- CaBi₂O₄ (space group No. 12), La substitutional on Ca (La_{Ca}): ML-r²SCAN with HSE06 band edges (remark: further charges may be stable) transition level above valence band (+1/0) 2.99 eV
- Mg₂BrCl₃ (space group No. 166), Fe substitutional on Mg (Fe_{Mg}): ML-r²SCAN+rVV10 with HSE06 band edges (remark: further charges may be stable) transition level above valence band (+1/0) 1.95 eV
- Sr₆Sb₃As (space group No. 14), Sb-on-Sr antisite defect (Sb_{Sr}): ML-DD-RSH-CAM (remark: further charges may be stable) transition level above valence band (+1/0) 0.94 eV
- Zn₃SiO₅ (space group No. 129), P substitutional on Si (P_{Si}): ML-HSE06 (remark: further charges may be stable) transition level above valence band (+1/0) 3.97 eV
- CaThV₂O₈ (space group No. 82), C substitutional on O (C_{O}): ML-DD-RSH-CAM (remark: further charges may be stable) transition level above valence band (+1/0) 4.03 eV
- MgAl₂O₄ (magnesium aluminate) (space group No. 227), Al interstitial (Alᵢ): ML-DD-RSH-CAM (remark: further charges may be stable) transition level above valence band (+1/0) 8.60 eV
- Cd₂Zn₂O₂SeS (space group No. 156), Y substitutional on Cd (Y_{Cd}): ML-HSE06 (remark: further charges may be stable) transition level above valence band (+1/0) 1.22 eV
- Al₂Ga₂Si₁₁As₈ (space group No. 143), vacant As site (Va_{As}): ML-r²SCAN with HSE06 band edges (remark: further charges may be stable) transition level above valence band (+1/0) 0.35 eV
- Bi₂Zr₅O₁₃ (space group No. 2), Bi interstitial (Biᵢ): ML-HSE06 (remark: further charges may be stable) transition level above valence band (+1/0) 2.89 eV
- C15H20BrNO3 (space group P2_1), nitrogen-site gold: ML-r²SCAN with HSE06 band edges (remark: further charges may be stable) transition level above valence band (+1/0) 0.70 eV
- La₄Si₂O₇Se₃ (space group No. 141), Gd substitutional on La (Gd_{La}): ML-r²SCAN with HSE06 band edges (remark: further charges may be stable; 4f levels left out) transition level above valence band (+1/0) 0.19 eV
- BaMg₃TiN₄ (space group No. 8), Tb substitutional on Ba (Tb_{Ba}): ML-HSE06 (remark: further charges may be stable; 4f levels left out) transition level above valence band (+1/0) 2.90 eV